β-Ga1.75Al0.25O3/β-In0.5Al0.5GaO3 heterojunction, (−201) orientation, at the in-plane lattice constant of β-Al1.25In0.5Ga0.25O3 by an ML model of a dielectric-dependent hybrid + SOC (remark: this method failed a lab check) → valence band discontinuity ΔEv (positive if higher in β-Al0.25Ga1.75O3) -0.38 eV
PbSnO3/LaScO3 heterojunction, (001) orientation, at the in-plane lattice constant of LaLuO3 by an ML model of a dielectric-dependent hybrid + SOC (remark: this method failed a lab check) → valence band discontinuity ΔEv (positive if higher in PbSnO3) 0.49 eV
Sr0.5Pb0.5Zr0.75Ti0.25O3/SrSn0.5Ti0.5O3 on SrSnO3(001) by an ML model of a dielectric-dependent hybrid + SOC (remark: this method failed a lab check) → valence band discontinuity ΔEv (positive if higher in Sr0.5Pb0.5Zr0.75Ti0.25O3) 1.13 eV
SrSnO3/BaTi0.25Zr0.75O3 heterojunction, (001) orientation, at the in-plane lattice constant of LaScO3 by an ML model of a dielectric-dependent hybrid + SOC (remark: this method failed a lab check) → valence band discontinuity ΔEv (positive if higher in SrSnO3) -0.41 eV